Machine-learning estimates, not calculations

Within ML-predicted hybrid DFT (HSE06), Be on Hf's site next to Te on O's site in HfO2 [Pca21] is found to have a complex binding energy for (Be_{Hf}–Te_{O})⁴⁺ formed from Be_{Hf}⁰ + Te_{O}⁴⁺ (positive if bound) of 5.43 eV.

Within ML-hybrid DFT (HSE06), a N–B defect pair (N_{i}–B_{Si}) in 4H-carborundum is found to have a complex binding energy for neutral pair from neutral constituents (positive if bound) of 2.94 eV.

K on Ge's site next to interstitial N in rutile GeO2 [P42/mnm] was studied in ML-estimated hybrid DFT (HSE06) (remark: shallow levels aren't counted), where its charge-state transition level (1+/2+) referenced to the VBM equals 0.59 eV.

Within estimated hybrid DFT (HSE06), a vacancy–Mn defect pair (Va_{O}–Mn_{Zr}) in ordered Hf0.5Zr0.5O2 [Pc] (chemically ordered alloy) is found to have a complex binding energy for (Mn_{Zr}–Va_{O})⁴⁺ formed from Mn_{Zr}²⁺ + Va_{O}²⁺ (positive if bound) of 0.17 eV.

Within estimated hybrid DFT (HSE06), a Sn–Sn defect pair (Sn_{Si}–Sn_{Si}) in beta-trisilicon tetranitride is found to have a complex binding energy for neutral pair from neutral constituents (positive if bound) of -0.18 eV.

A Na–Cl defect pair (Na_{i}–Cl_{i}) in diamond cubic elemental silicon was studied in ML-predicted hybrid DFT (HSE06), where its complex binding energy for (Cl_{i}–Na_{i})⁰ formed from Cl_{i}⁰ + Na_{i}¹⁺ + e⁻ (positive if bound) equals 0.6 eV.

Within ML-estimated hybrid DFT (HSE06), a K–Al defect pair (K_{i}–Al_{Mg}) in magnesia (MgO) [Fm-3m] is found to have a complex binding energy for (Al_{Mg}–K_{i})²⁺ formed from Al_{Mg}¹⁺ + K_{i}¹⁺ (positive if bound) of -0.31 eV.

Within ML-estimated hybrid DFT (HSE06), a P–B defect pair (P_{Zr}–B_{Zr}) in monoclinic zirconium oxide [P21/c] (remark: shallow levels aren't counted) is found to have a charge-state transition level (4-/2-) referenced to the VBM of 5.05 eV.